CoSnSe in P21/c / ML-r²SCAN / rigidity modulus 74 GPa
trigonal CaY4ReIr2AlH24 in P3m1 / ML-r²SCAN / rigidity modulus 36.1 GPa
hexagonal Ca3SbPd2In3 in P-62m / ML-r²SCAN / rigidity modulus 27.0 GPa
tetragonal Ba8PtGa2 in P4/m / ML-r2SCAN+rVV10 / rigidity modulus 7.5 GPa
orthorhombic LiTaZn3Ni2Pt8 in Amm2 / ML-r²SCAN / rigidity modulus 79 GPa
In2CrO5 in Pnma / ML-r2SCAN+U / rigidity modulus 81 GPa
rhombohedral PbPdTe3 in R-3m / ML-r2SCAN+U / rigidity modulus 16.0 GPa
orthorhombic Nb15C13 in Immm / ML-r²SCAN / rigidity modulus 183 GPa